Estimated by a model fitted to DFT

Within ML-HSE06, the Hf_Si–V_Si complex carrying total charge +4 in SiC (3C) is found to have a migration energy of 5.46 eV. Within ML-estimated HSE06, a complex of a Li_Hf substitution and niobium substituting for hafnium in monoclinic HfO2 (remark: shallow levels aren't counted) is found to have a transition level for -2/-3 relative to the VBM of 4.53 eV.